Approximate values: calculated results with some random noise added.

In the approximate DFT-r2SCAN description of the Pt–vacancy pair moving on the Nb sublattice in niobium (Nb), the formation energy ΔEf per vacancy is about 2.96 eV.
Applied to Se for Si in plane 1 (site 3, with 4 Ti and 2 Si as neighbours) at a contact of amorphous Ti0.50Si0.50 on Si, sample 14, approximate r2SCAN (VASP, relaxed, force limit: 0.01) gives the segregation energy E_seg from the bulk as about -1.5 eV.
For N on P's site in zinc-blende GaP (F-43m) (remark: at or just beyond a band edge in HSE06), the (0/-) level relative to the valence band maximum at the approximate DFT-HSE06 level of theory is about 1.9 eV.
In the case of the S–vacancy pair moving on the O sublattice in hexagonal lanthanum oxide (P3̄m1, q=+2), the upper bound on the 3D migration barrier from approximate DFT-r2SCAN is 2.1 eV.
The approximate HSE06 + SOC result for the conduction band discontinuity ΔEc (positive if higher in the second layer) of the junction between MgS₁₋ₓSeₓ (x = 0.625) and ZnTe, strained to InP (001) is about 0.28 eV.
For a system consisting of F(O)-Y(Zr) in ordered Hf₀.₅Zr₀.₅O₂ (Pc, ordered alloy phase), the approximate DFT-r2SCAN lowest energy found relative to the nearest-neighbour configuration for defects 4.75 Å apart in charge state 0 is about 0.15 eV.
Turning to B for Si in plane 1 (site 1, with 4 Si as neighbours) at a contact of amorphous Ni0.50Si0.50 on Si, sample 3, the approximate HSE06 (Ansatz, unrelaxed, k points: 3) ΦBn shift amounts to about 0.19 eV.
For C(O)-Hᵢ in monoclinic hafnium oxide (P2₁/c), the binding energy Eb (C(O)²⁻ + Hᵢ⁻ -> (C(O)-Hᵢ)³⁻, energy released on pairing) at the approximate PBE0 level of theory is -0.15 eV.
Next is the Pmn2₁ WTe₂(001)/Cmce P(010) interface (remark: this method failed a lab check: a barrier's change between two metals on one substrate), where approximate r2SCAN+rVV10 with HSE06 band edges puts the Schottky barrier to the valence band at -0.32 eV.
Approximate DFT-r2SCAN | the Be–vacancy pair moving on the Ga sublattice in gallium nitride (GaN) (q=-4) (remark: The guest and the vacancy have formal charges of one sign, so they may repel, and be kept together only by the definition) | highest solute-jump saddle-point energy Esp | about 2.2 eV
Checked the approximate DFT-r2SCAN upper bound on the 3D migration barrier for N hopping between interstitial positions in bulk 2H-molybdenum disulfide (P6₃/mmc, q=0, unpaired electrons: 1) and got about 2.33 eV.
As for Co migration by the interstitial mechanism in SiC (P63mc, 4H, charge 0, unpaired electrons: 1), the ΔEm for migration in the (0 0 1) plane with approximate DFT-HSE06 comes out at 1.91 eV.
What does approximate DFT-r2SCAN give for the mean segregation energy ΔE_seg per point defect of a Σ3(111) GB in Ir with Si segregated to the large-volume substitutional site in a 3-fold supercell? about -0.1 eV.
The approximate DFT-r2SCAN prediction for the (0/-) level relative to the valence band maximum of In on Hf's site in HfO2 (Pca21) is -0.5 eV.
Question: For B(Ga)-Liᵢ in gallium arsenide (GaAs), what is the binding energy Eb (Fermi level at the conduction band minimum, energy released on pairing) in approximate DFT-HSE06? Answer: about -0.08 eV.
The approximate r2SCAN+rVV10 functional places the work of separation for Pnma PtSi(100) on F4̄3m AlP(110) (remark: this method failed a lab check: work of separation) at about 1.36 J/m².
Turning to F on O's site next to interstitial H in α-quartz SiO2 (P3221), the approximate DFT-HSE06 metastable (+/0) level's depth below the conduction band minimum amounts to about 6.7 eV.
